# Properties predicted by machine learning for real and hypothetical materials (not first-principles results)

ML-r2SCAN with HSE06 band edges run on monoclinic NaSbSe2 in P2_1/c, sodium on the selenium site, under the most favorable growth conditions for the defect (remark: further charges may be stable) finished: defect formation energy E^f for a mid-gap Fermi level = 1.21 eV
ML-r2SCAN with HSE06 band edges run on monoclinic Sr3W2O9 in C2/c, titanium atom occupying a tungsten lattice site, under the most favorable growth conditions for the defect (remark: further charges may be stable) finished: defect formation energy E^f for a mid-gap Fermi level = 0.97 eV
ML-r2SCAN with HSE06 band edges run on hexagonal dithallium triselenide in P6_1, chromium atom occupying a thallium lattice site, under the most favorable growth conditions for the defect (remark: further charges may be stable) finished: defect formation energy E^f for a mid-gap Fermi level = 1.21 eV
ML-r2SCAN with HSE06 band edges run on rhombohedral Al3O3N in R-3m, chromium atom occupying an aluminum lattice site, under the most favorable growth conditions for the defect (remark: further charges may be stable) finished: defect formation energy E^f for a mid-gap Fermi level = 0.62 eV
ML-r2SCAN with HSE06 band edges run on tetragonal HgP2 in P4_32_12, carbon atom occupying a phosphorus lattice site, under the most favorable growth conditions for the defect (remark: further charges may be stable) finished: defect formation energy E^f for a mid-gap Fermi level = 2.21 eV
ML-r2SCAN with HSE06 band edges run on monoclinic Li5ReO6 in C2/m, terbium atom occupying a lithium lattice site, under the most favorable growth conditions for the defect (remark: further charges may be stable) finished: defect formation energy E^f for a mid-gap Fermi level = -1.51 eV
an ML model of the study of a defect (r2SCAN, against HSE06's band edges, with one trapped carrier's self-interaction removed) run on α-LiGaGeO4, hydrogen interstitial defect (remark: further charges may be stable) finished: formation energy of the defect with the Fermi level at mid-gap, under growth conditions that favour it = 0.17 eV
ML-r2SCAN with HSE06 band edges run on triclinic Bi3SbO7 in P-1, lead atom occupying a bismuth lattice site, under the most favorable growth conditions for the defect (remark: further charges may be stable) finished: defect formation energy E^f for a mid-gap Fermi level = 0.13 eV
an ML model of the study of a defect (r2SCAN, against HSE06's band edges) run on monoclinic ordered Ba0.75Sr2.25BiBr3 in C2, magnesium interstitial defect (remark: further charges may be stable) finished: formation energy of the defect with the Fermi level at mid-gap, under growth conditions that favour it = 0.69 eV
an ML model of the study of a defect (r2SCAN, against HSE06's band edges) run on monoclinic Cu2ZnSiSe2S2 in C2, iron atom occupying a copper lattice site (remark: further charges may be stable) finished: formation energy of the defect with the Fermi level at mid-gap, under growth conditions that favour it = 0.95 eV
ML-r2SCAN+rVV10 with HSE06 band edges run on Ca5Ga2Sb6 in Pbam, C on Sb's site, in the growth that favours it most (remark: further charges may be stable) finished: defect formation energy E^f for a mid-gap Fermi level = 3.11 eV
ML-r2SCAN with HSE06 band edges run on Bi2Sc4O9 in Pbam, Bi vacancy, in the growth that favours it most (remark: further charges may be stable) finished: defect formation energy E^f for a mid-gap Fermi level = 2.22 eV
ML-r2SCAN with HSE06 band edges run on monoclinic Ba2TiSF6 in Cc, selenium atom occupying a fluorine lattice site, under the most favorable growth conditions for the defect (remark: further charges may be stable) finished: defect formation energy E^f for a mid-gap Fermi level = 1.84 eV
ML-r2SCAN with HSE06 band edges run on RbCrTe2 in R-3m, interstitial Te, in the growth that favours it most (remark: further charges may be stable) finished: defect formation energy E^f for a mid-gap Fermi level = 2.19 eV
ML-r2SCAN with HSE06 band edges run on rhombohedral zinc metagermanate in R3c, nitrogen atom occupying a germanium lattice site, under the most favorable growth conditions for the defect (remark: further charges may be stable) finished: defect formation energy E^f for a mid-gap Fermi level = 6.25 eV
ML-r2SCAN with HSE06 band edges run on Ba3Sr2Ta4O15 in P-3m1, Ta on Sr's site, in the growth that favours it most (remark: further charges may be stable) finished: defect formation energy E^f for a mid-gap Fermi level = -1.98 eV
ML-r2SCAN with HSE06 band edges run on SnNb2O6 in C2/c, S on O's site, in the growth that favours it most (remark: further charges may be stable) finished: defect formation energy E^f for a mid-gap Fermi level = 1.66 eV
ML-r2SCAN+rVV10 with HSE06 band edges run on tetragonal barium trisulfide in P-42_1m, fluorine atom occupying a sulfur lattice site, under the most favorable growth conditions for the defect (remark: further charges may be stable) finished: defect formation energy E^f for a mid-gap Fermi level = 1.09 eV
an ML model of the study of a defect (r2SCAN+rVV10, against HSE06's band edges, with one trapped carrier's self-interaction removed) run on tetragonal MgCdSiS4 in I-4, aluminum atom occupying a magnesium lattice site (remark: further charges may be stable) finished: formation energy of the defect with the Fermi level at mid-gap, under growth conditions that favour it = -0.07 eV
an ML model of the study of a defect (r2SCAN, against HSE06's band edges) run on Ba3TiO5 in P4/mmm, interstitial B (remark: further charges may be stable) finished: formation energy of the defect with the Fermi level at mid-gap, under growth conditions that favour it = -0.66 eV
an ML model of the study of a defect (r2SCAN, against HSE06's band edges) run on monoclinic ZrTeO4 in C2/c, tellurium on the oxygen site (remark: further charges may be stable) finished: formation energy of the defect with the Fermi level at mid-gap, under growth conditions that favour it = 4.08 eV
an ML model of the study of a defect (r2SCAN, against HSE06's band edges) run on In4GeS4 in Pa-3, Ga on Ge's site (remark: further charges may be stable) finished: formation energy of the defect with the Fermi level at mid-gap, under growth conditions that favour it = 0.92 eV
ML-r2SCAN with HSE06 band edges run on skutterudite iridium triarsenide, germanium atom occupying an arsenic lattice site, under the most favorable growth conditions for the defect (remark: further charges may be stable) finished: defect formation energy E^f for a mid-gap Fermi level = -0.47 eV
ML-r2SCAN+rVV10 with HSE06 band edges run on cubic lead(II) selenide in Fm-3m, lead self-interstitial, under the most favorable growth conditions for the defect (remark: further charges may be stable) finished: defect formation energy E^f for a mid-gap Fermi level = 1.91 eV
ML-r2SCAN with HSE06 band edges run on monoclinic barium metasilicate in C2/c, phosphorus atom occupying a silicon lattice site, under the most favorable growth conditions for the defect (remark: further charges may be stable) finished: defect formation energy E^f for a mid-gap Fermi level = -0.04 eV
an ML model of the study of a defect (r2SCAN, against HSE06's band edges, with one trapped carrier's self-interaction removed) run on monoclinic monocalcium silicate in C2/c, lithium interstitial defect (remark: further charges may be stable) finished: formation energy of the defect with the Fermi level at mid-gap, under growth conditions that favour it = -0.45 eV
ML-r2SCAN+rVV10 with HSE06 band edges run on tetragonal ordered AlSb0.75As0.25 in I-42m, antimony on the arsenic site, under the most favorable growth conditions for the defect (remark: further charges may be stable) finished: defect formation energy E^f for a mid-gap Fermi level = -0.05 eV
ML-r2SCAN+rVV10 with HSE06 band edges run on orthorhombic CaYCuTeSe2 in Cmcm, chromium atom occupying a copper lattice site, under the most favorable growth conditions for the defect (remark: further charges may be stable) finished: defect formation energy E^f for a mid-gap Fermi level = 1.35 eV
an ML model of the study of a defect (r2SCAN+rVV10, against HSE06's band edges, with one trapped carrier's self-interaction removed) run on monoclinic diindium pentatelluride in C2/m, calcium atom occupying an indium lattice site (remark: further charges may be stable) finished: formation energy of the defect with the Fermi level at mid-gap, under growth conditions that favour it = 0.74 eV
an ML model of the study of a defect (r2SCAN, against HSE06's band edges) run on tetragonal Nb4Co5As5 in I-4, zinc atom occupying a cobalt lattice site (remark: further charges may be stable) finished: formation energy of the defect with the Fermi level at mid-gap, under growth conditions that favour it = 1.07 eV
ML-r2SCAN+rVV10 with HSE06 band edges run on monoclinic Na2CeGeSe4 in P2/m, missing selenium atom, under the most favorable growth conditions for the defect (remark: further charges may be stable) finished: defect formation energy E^f for a mid-gap Fermi level = 1.19 eV
an ML model of the study of a defect (r2SCAN+rVV10, against HSE06's band edges) run on tetragonal K2SeCl4 in I4/mmm, sulfur atom occupying a chlorine lattice site (remark: further charges may be stable) finished: formation energy of the defect with the Fermi level at mid-gap, under growth conditions that favour it = 1.18 eV